Values estimated by a neural network for materials that may not exist.

ML-r2SCAN meta-GGA run on Li₄Bi₃W₃O₁₅ [P-4b2, no. 117] finished: volume per atom = 12.5 A^3/atom
ML-r2SCAN meta-GGA run on YGe₄Zn₈ [I4/mmm, no. 139] finished: volume per atom = 17.1 A^3/atom
ML-r2SCAN meta-GGA run on TmSc₂H₆ [P4/mmm, no. 123] finished: volume per atom = 9.56 A^3/atom
ML-r2SCAN meta-GGA run on MgCo₂Ir₃ [Pmn2₁, no. 31] finished: volume per atom = 13.5 A^3/atom
ML-r2SCAN meta-GGA run on Zn₇Si₃ [C2/m, no. 12] finished: volume per atom = 15.7 A^3/atom
ML-r2SCAN+rVV10 run on AgAl2Te3I [Cm] finished: volume per atom = 32.8 A^3/atom
ML-r2SCAN+rVV10 run on Co₂Te₃ [Fddd, no. 70] finished: volume per atom = 21.3 A^3/atom
ML-r2SCAN+U run on BiZrSbO₆ [P1, no. 1] finished: volume per atom = 13.6 A^3/atom
ML-r2SCAN meta-GGA run on Rb₂Sr₂Be₃F₁₂ [P2₁3, no. 198] finished: volume per atom = 14.7 A^3/atom
ML-r2SCAN meta-GGA run on Er₃Ni₂Ga₄ [P-6, no. 174] finished: volume per atom = 18.0 A^3/atom
ML-r2SCAN+rVV10 run on RbTl2CdSiAuS6 [R3m] finished: volume per atom = 26.2 A^3/atom
ML-DFT (PBEsol) run on As₃N₅ [P2₁/c, no. 14] finished: volume per atom = 15.3 A^3/atom